SnCdLi2Se2S2 (C2, #5), (001) surface by an ML model of the study of adsorption in HSE06 (starting from r2SCAN+rVV10's structures) -> HSE06 adsorption energy of S 0.6 eV
Cu2Pd9V (P4/mmm, #123) by ML-r2SCAN -> plasma frequency ω_p 3.7 eV
Cu4TiAs8 (I4/mmm, #139), (100) surface by ML-r2SCAN -> E_ads(H) from r2SCAN 0.0 eV
SnAgLaLi (P1, #1) by ML-r2SCAN -> modulus of rigidity 26 GPa
RhPtSrO6 (P312, #149) by ML-r2SCAN (remark: without LO-TO splitting) -> highest-frequency Γ mode without LO–TO splitting 651 cm^-1
In2NiGeO6 (P1, #1) by ML-r2SCAN+U -> ΔE_f -1.8 eV/atom
Cu5La (P6/mmm, #191), (0001) surface by an ML model of the study of adsorption in HSE06 (starting from r2SCAN's structures) -> HSE06 adsorption energy of H -0.6 eV
1L-InSe/hafnium ditelluride interface by ML-r2SCAN+rVV10 with HSE06 band edges (remark: this method failed a lab check) -> Schottky barrier to the conduction band 0.8 eV
PtNa2Se2 (Cmc21, #36), C_Se defect by ML-HSE06 (remark: further charges may be stable) -> ε(−1/0) − E_v 1.7 eV
CuVSr4Ba4F (C2, #5) by ML-r2SCAN+rVV10 -> predicted band gap 0.0 eV
crystalline Sb3Hf/alumina gate stack by ML-r2SCAN (remark: a learned potential made the glass; this method failed a lab check) -> effective metal work function 4.4 eV
V3NbO8F4 (P-1, #2) by ML-r2SCAN+rVV10 -> electron effective mass m* 1.8 m_e
germanium-silicon-tellurium-selenium glass (57 at.% Ge, 7 at.% Si, 20 at.% Te and 16 at.% Se) by ML-HSE06 (remark: a learned potential made the glass) -> predicted E_g excluding tail states 1.4 eV
amorphous Ca0.6Al0.4O1.2 on Si by ML-r2SCAN with hybrid band edges (remark: a learned potential made the glass; this method failed a lab check) -> electron tunneling barrier 1.6 eV
beryllium oxide (10−10) with a palladium(111) overlayer by ML-r2SCAN+rVV10 (remark: this method failed a lab check) -> work of separation 0.9 J/m2
C10H5IO3 (P-1, #2) by ML-r2SCAN+rVV10 -> bulk modulus B_0 14 GPa
SnHf3 (I4/mmm, #139), (100) surface by ML-r2SCAN -> surface formation energy 1.7 J/m2
MgCuGe2O6 (C2/c, #15) by ML-r2SCAN -> electron effective mass m* 12 m_e
AuCu9Ni2 (P4/mmm, #123) by ML-r2SCAN -> predicted band gap 0.0 eV
Mo5FeRa2O18 (Fdd2, #43) by ML-HSE06 -> predicted band gap 2.5 eV
amorphous Hf67Ni33 oxide by ML-r2SCAN+rVV10 (remark: a learned potential made the glass) -> density (d) 8.8 g/cm^3
Cmcm Sr2Ta2O7(010) on F-43m YNiBi(110) by ML-r2SCAN+rVV10 with HSE06 band edges -> valence band offset ΔE_v (positive if lower in YNiBi) -4.4 eV
PbTi0.25Hf0.75O3–calcium zirconate heterointerface, (001) orientation, at the in-plane lattice constant of KNbO3 by an ML model of a dielectric-dependent hybrid+SOC (remark: this method failed a lab check) -> conduction band offset ΔE_c (positive if lower in PbHf0.75Ti0.25O3) 1.9 eV
gallium antimonide–gallium antimonide heterointerface, (001) orientation, at the in-plane lattice constant of Al0.125Ga0.875Sb by ML-HSE06+SOC (remark: this method failed a lab check) -> conduction band offset ΔE_c (positive if lower in the first layer) 0.0 eV